Q: What does ML-r²SCAN+rVV10 give for Cs$_3$Ag$_3$As$_2$ (Cm, #8) (calculated at 300 K)?
A: The lattice thermal conductivity without isotope scattering is 0.53 W/m-K.